Surrogate-model predictions for materials that may not exist (not simulated directly)

With ML-HSE06, we obtain for amorphous S53Ta39Al8 oxynitride with 35% N (remark: a learned potential made the glass) a predicted bandgap with tail states of 3.17 eV.